Approximate values from a learned model for materials that may not exist (not simulated directly):

Within ML-r²SCAN, the LiTaO₃(011̄8) surface (space group R3̄c, #167) is found to have an ionization potential of 6.99 eV. the Ca₂NI(101̄1) surface (space group R3̄m, #166) was studied in ML-r2SCAN+rVV10, where its ionization potential equals 4.65 eV. the ReS₂Br₂(001) surface (space group C2/m, #12) was studied in ML-r2SCAN+rVV10, where its ionization potential equals 5.93 eV. Within ML-r²SCAN, the (010) surface of CaZn2Sn3O9 (space group Cm) is found to have an ionization potential of 6.13 eV. Within ML-r²SCAN, the LiBiTe₂O₈(021) surface (space group C2/c, #15) is found to have an ionization potential of 7.13 eV. A (130)-oriented surface of Mg₃(TeO₄)₂(SeO₄) (space group Pnma, #62) was studied in ML-r²SCAN, where its ionization potential equals 7.29 eV. Within ML-r2SCAN+rVV10, the Ba₃HfSe₅(111) surface (space group P4/ncc, #130) is found to have an ionization potential of 4.31 eV. Within ML-r²SCAN, the Hf₃Si₄Sn₂P₈N₄(111) surface (space group Pbcm, #57) is found to have an ionization potential of 4.97 eV. Within ML-r2SCAN+D4, the B₂S₃(103) surface (space group Imm2, #44) is found to have an ionization potential of 6.09 eV. Within ML-r²SCAN, the (2-11) surface of K2Na9LiAl2As6 (space group P1) is found to have an ionization potential of 2.54 eV. The (112) surface of ZnCdTeSe (space group P-4m2) was studied in ML-r2SCAN+rVV10, where its ionization potential equals 5.66 eV. Within ML-r²SCAN, the LuBr₃(112̄0) surface (space group R3̄c, #167) is found to have an ionization potential of 7.70 eV. the RbIrSe₂(0001) surface (space group R3̄m, #166) was studied in ML-r2SCAN+rVV10, where its ionization potential equals 1.41 eV. Within ML-r²SCAN, the CoFeVO₅(010) surface (space group Pnma, #62) is found to have an ionization potential of 6.25 eV. Within ML-r²SCAN, the ZnIr₂S₄(001) surface (space group Pnma, #62) is found to have an ionization potential of 5.23 eV. Within ML-r²SCAN, the cation-ordered orthorhombic ZnTiN₂(110) surface is found to have an ionization potential of 4.72 eV. the LiGaH₄(100) surface (space group Cmcm, #63) was studied in ML-r²SCAN, where its ionization potential equals 7.23 eV. Within ML-r²SCAN, the Sb₂Mo₃O₁₂(110) surface (space group Pba2, #32) is found to have an ionization potential of 7.70 eV. the Mg₂V₂O₇(110) surface (space group P2₁/c, #14) was studied in ML-r²SCAN, where its ionization potential equals 7.91 eV. The (0001) surface of CaAs2O6 (space group P63/mcm) was studied in ML-r²SCAN, where its ionization potential equals 4.70 eV. the Zn₃WO₆(112̄0) surface (space group R3̄, #148) was studied in ML-r²SCAN, where its ionization potential equals 6.62 eV. Within ML-r²SCAN, the SO₃(120) surface (space group Pmc2₁, #26) is found to have an ionization potential of 9.79 eV. The (1-10) surface of Li6CdZn5V5SbO24 (space group P1) was studied in ML-r²SCAN, where its ionization potential equals 6.66 eV. Within ML-r²SCAN, the PbF₂(0001) surface (space group P3̄m1, #164) is found to have an ionization potential of 7.14 eV.